| Crystal | Symmetry | System | Functional | Remark | Result |
|---|---|---|---|---|---|
| Ti2CCl2/monolayer MoSi2N4 contact | - | - | ML-r2SCAN+rVV10 with HSE06 band edges | this method failed a lab check | electron barrier 1.36 eV |
| Rb2PuBr6 | Fm-3m | - | ML-r2SCAN+rVV10 | - | mean electron mass 6.7 m_e |
| KTaO3–BaZrxTi1−xO3 (x = 0.5) heterointerface, pseudomorphic on KTa0.5Nb0.5O3(001) | - | - | an ML model of a dielectric-dependent hybrid + SOC | this method failed a lab check | hole barrier from the first layer into the second -0.10 eV |
| MgIn4Nb | P4/mmm | - | ML-r2SCAN meta-GGA | - | energy of formation -0.04 eV/atom |
| ordered Sr0.5Ca1.5Ni | C2/m | - | ML-r2SCAN+rVV10 | - | plasma frequency 2.35 eV |
| InAs1−xPx (x = 0.25)–In0.4375Ga0.5625As0.75Sb0.25 heterointerface, pseudomorphic on In0.25Al0.75Sb(001) | - | - | ML-HSE06 + SOC | this method failed a lab check | hole barrier from the first layer into the second -0.34 eV |
| PbV2O7 (lead vanadium oxide) | Pa-3 | - | ML-r2SCAN meta-GGA | - | shear modulus 20.2 GPa |
| I4/m Ba2CaWO6(001) on P-43m Cu3NbS4(110) | - | - | ML-r2SCAN+rVV10 | this method failed a lab check | work of separation 1.02 J/m² |
| Ir20H26ZnN4O12S2 | P-1 | - | ML-r2SCAN+rVV10 | - | mean electron mass 2.00 m_e |
| Al0.0625Ga0.9375As0.1875Sb0.8125–InxAl1−xAs (x = 0.375) heterointerface, pseudomorphic on InP(001) | - | - | ML-HSE06 + SOC | this method failed a lab check | electron barrier from the first layer into the second -0.08 eV |
| Ba3P2S8 | P2_1/c | - | ML-r2SCAN+rVV10 | - | hole mass 1.28 m_e |
| ZnP2O6 | Cc | - | ML-HSE06 hybrid DFT | - | energy of formation -2.14 eV/atom |
| LaSeF | P21/m | F on Se's site, in the growth that favours it most | ML-r2SCAN with HSE06 band edges | further charges may be stable | formation energy with Fermi level in mid gap 0.13 eV |
| AlAs/In0.875Ga0.125As0.625P0.375 on GaAs(001) | - | - | ML-HSE06 + SOC | this method failed a lab check | hole barrier from the first layer into the second -0.64 eV |
| Na4Ca2TiP4 (sodium calcium titanium phosphide) | Cc | - | ML-r2SCAN+rVV10 | - | mean lattice thermal conductivity with one isotope of each element at 300 K by the Boltzmann equation in r2SCAN 1.62 W/(m K) |
| W2MoO7 | P21 | - | ML-r2SCAN+U | - | energy of formation -2.10 eV/atom |